Calculated results with some random noise added

- zinc-blende GaAs, As on the Ga sublattice adjacent to S occupying one As site: approximate HSE06 binding energy, neutral complex from neutral partners 1.01 eV
- rutile TiO2, V_O-V_O complex: approximate HSE06 (remark: sensitive to the host's soft mode) binding energy for all-neutral constituents -0.32 eV